formula	symmetry	theory	ordinary-ray index of refraction at a wavelength of 589 nm
trigonal MgGeWO6	No. 150	ML-r2SCAN shifted to the HSE06 gap	2.19